ML estimates for known or invented materials (not simulated directly):

Interstitial H in Sn4TeSe3 (P213) was studied in an ML model of the study of a defect (r2SCAN+rVV10, against HSE06's band edges) (remark: further charges may be stable), where its E_f(defect) at EF = (EV + EC)/2 for the most favorable chemical potentials equals 1.42 eV.
Within ML-DFT-r2SCAN, tetragonal Ca-La-In-Al compound Ca2La3InAl4 (P-4m2, tetragonal) is found to have a bulk elastic modulus of 45.1 GPa.